Rough figures, taken from calculations and perturbed at random.

For the Ge/Si0.25Ge0.75(001) heterojunction with an interfacial Ge or Si atom replaced by Ga (1.59×10¹⁴ per cm²) (remark: the alloy is an ordered stand-in), the approximate r2SCAN meta-GGA segregation energy (from the interior of Si0.25Ge0.75) is -0.1 eV.
The approximate r2SCAN meta-GGA number for the segregation energy (from the interior of AlAs) of the Te-on-As substitutional defect at the interface of AlAs on (001)-oriented GaAs (1.56×10¹⁴ per cm²) is about -0.1 eV.
Here the segregation energy (from the interior of Ge) for substitutional Tl on the Ge site at the GaAs/Ge(110) interface (1.46×10¹⁴ per cm²) is given by approximate HSE06 hybrid DFT as about -0.19 eV.
Applied to interstitial Cl at the Ge/Si(110) interface (1.59×10¹⁴ per cm²) (remark: another sort of site lies lower), approximate HSE06 hybrid DFT gives the segregation energy (from the interior of Si) as -0.07 eV.
Entry for the Si-on-Si0.75Ge0.25(001) heterojunction with Se incorporated on an interfacial Ge or Si lattice site (1.66×10¹⁴ per cm²) (remark: the alloy is an ordered stand-in): approximate r2SCAN meta-GGA segregation energy (from the interior of Si) = about 0.00 eV.
Checked the approximate r2SCAN meta-GGA segregation energy (from the interior of InP) for the Sb-on-As or Sb-on-P substitutional defect at the interface of In0.5Al0.5As on (001) InP (0.72×10¹⁴ per cm²) and got about 0.0 eV.
Within the approximate HSE06 hybrid DFT approximation, the segregation energy (from the interior of Si) for a substitutional Pb impurity (Ge or Si site) at the Si0.75Ge0.25-on-Si(001) interface (1.69×10¹⁴ per cm²) (remark: the alloy is an ordered stand-in) takes the value about 0.01 eV.
With the approximate HSE06 hybrid DFT functional, the segregation energy (from the interior of Si0.5Ge0.5) for a substitutional Mg impurity (Ge or Si site) at the Si0.5Ge0.5-on-Si(111) interface (1.95×10¹⁴ per cm²) (remark: the alloy is an ordered stand-in) works out to 0.06 eV.
We consider Na as an interstitial at the interface of Ge on Si(001) (1.69×10¹⁴ per cm²), for which the approximate r2SCAN meta-GGA segregation energy (from the interior of Si) is about -0.24 eV.
